Calculated results with some random noise added

{"formula": "monoclinic HfO2", "sg": "P21/c", "case": "nearest-neighbour configuration of Si substituting for Hf and interstitial O", "xc": "approximate HSE06", "remark": "some electrons of Si_Hf–O_i(-4) may be the host's own; Si_Hf–O_i(-4) may not be converged; some electrons of Si_Hf(-2) may be the host's own", "binding energy of the pair in charge state -4 [eV]": -0.17}
{"formula": "wurtzite AlN", "sg": "P63mc", "case": "Zn_Al-V_N complex", "xc": "approximate HSE06", "ε(+2/+1) referenced to the valence band edge [eV]": 1.98}